Estimates from a network trained on simulations (not simulated directly)

1. TiMgO3 (R-3), (02-21) slab, from the bulk band edges: ML-r2SCAN+U E_vac − E_VBM 7.60 eV
2. NaLa3GeSe3 (I4132), (100) slab, from the bulk band edges: ML-HSE06 E_vac − E_VBM 3.97 eV
3. Sc3TaO7 (C2221), (401) slab, from the bulk band edges: ML-HSE06 E_vac − E_VBM 7.68 eV
4. Na3AcH6 (P63/mmc), (0001) surface, from the bulk band edges: ML-HSE06 E_vac − E_VBM 4.57 eV
5. Ca2TiSe4 (Pbam), (100) slab, from the bulk band edges: ML-r2SCAN+rVV10 E_vac − E_VBM 5.28 eV
6. La3Mn2Sb3O14 (R-3m), (01-12) surface, from the bulk band edges: ML-r2SCAN+U E_vac − E_VBM 3.99 eV
7. Sr3Y2BiCu3FeO12 (Amm2), (001) surface, from the bulk band edges: ML-r2SCAN+U E_vac − E_VBM 4.16 eV
8. La2ZrTe5 (Pnma), (100) slab, from the bulk band edges: ML-HSE06 E_vac − E_VBM 4.59 eV
9. Al2ZnO4 (C2/m), (100) slab, from the bulk band edges: ML-r2SCAN E_vac − E_VBM 6.61 eV
10. Li2GeS3 (Cmc21), (100) surface, from the bulk band edges: ML-HSE06 E_vac − E_VBM 6.62 eV
11. SrAgScSe3 (P21/m), (100) slab, from the bulk band edges: ML-HSE06 E_vac − E_VBM 4.94 eV
12. Tl2MgGeSe4 (Pmn21), (120) slab, from the bulk band edges: ML-HSE06 E_vac − E_VBM 5.14 eV
13. BaPbSe2 (Pmm2), (001) slab, from the bulk band edges: ML-HSE06 E_vac − E_VBM 4.71 eV
14. MgMnScO4 (R3m), (11-20) slab, from the bulk band edges: ML-r2SCAN+U E_vac − E_VBM 4.68 eV
15. La3AlMnS7 (P21), (001) slab, from the bulk band edges: ML-HSE06 E_vac − E_VBM 6.16 eV
16. Tl2Sn3Se7 (P21/m), (100) surface, from the bulk band edges: ML-r2SCAN E_vac − E_VBM 5.16 eV
17. Hg3ZnS4 (Cmcm), (132) slab, from the bulk band edges: ML-r2SCAN+rVV10 E_vac − E_VBM 5.86 eV
18. K3P2SbO6 (C2/m), (010) slab, from the bulk band edges: ML-HSE06 E_vac − E_VBM 4.37 eV
19. YBi3O6 (R-3), (21-34) surface, from the bulk band edges: ML-HSE06 E_vac − E_VBM 5.21 eV
20. CrN(AsO4)2 (P21/m), (010) slab, from the bulk band edges: ML-HSE06 E_vac − E_VBM 9.28 eV
21. CsNaS (P4/nmm), (001) slab, from the bulk band edges: ML-r2SCAN+rVV10 E_vac − E_VBM 2.65 eV
22. MnTe2O4 (P42/mbc), (110) slab, from the bulk band edges: ML-HSE06 E_vac − E_VBM 6.04 eV
23. Y2ZrGeTe6 (P-1), (10-1) surface, from the bulk band edges: ML-r2SCAN+rVV10 E_vac − E_VBM 4.97 eV
24. Sc2SeTe2 (Immm), (011) surface, from the bulk band edges: ML-r2SCAN E_vac − E_VBM 5.30 eV
25. MnTiGeO5 (Pnma), (011) slab, from the bulk band edges: ML-r2SCAN E_vac − E_VBM 5.71 eV
26. Ac2Ti3O9 (Ama2), (110) slab, from the bulk band edges: ML-r2SCAN E_vac − E_VBM 6.32 eV
27. LiBiSe2 (C2/c), (310) slab, from the bulk band edges: ML-HSE06 E_vac − E_VBM 4.94 eV
28. LaAsO4 (P21/c), (001) slab, from the bulk band edges: ML-r2SCAN E_vac − E_VBM 7.71 eV
29. Y2O2Te (I4/mmm), (103) slab, from the bulk band edges: ML-HSE06 E_vac − E_VBM 4.47 eV
30. SrCuO2I (Cmcm), (041) slab, from the bulk band edges: ML-HSE06 E_vac − E_VBM 6.46 eV
31. Sr3Al2Cu9O15 (P-1), (100) slab, from the bulk band edges: ML-r2SCAN E_vac − E_VBM 4.46 eV
32. MgSnSiO5 (C2/c), (010) slab, from the bulk band edges: ML-r2SCAN E_vac − E_VBM 8.01 eV